# Machine-learning estimates for possibly hypothetical materials

compound & space group & functional & intraband plasma frequency [eV] \\
\hline
ScPdAl & P-62m, #189 & ML-r²SCAN & 4.06 \\
Y2Al6CuAg3 & Cmm2, #35 & ML-r²SCAN & 3.87 \\